Ca2Na6In (No. 164) was studied in ML-DFT (r2SCAN), where its volume per atom equals 36.2 Å3/atom.